Predictions of a model fitted to DFT (not simulated directly).

Within ML-r2SCAN+rVV10 with HSE06 band edges, the cubic YSb(100)/tetragonal CdSnAs2(110) interface (remark: this method failed a lab check) is found to have an n-type barrier height of -0.29 eV. Within ML-r2SCAN+rVV10 with HSE06 band edges, the cubic NiAl(110)/tetragonal Dy2O2Te(103) interface (remark: this method failed a lab check; 4f levels left out) is found to have an n-type barrier height of 0.59 eV.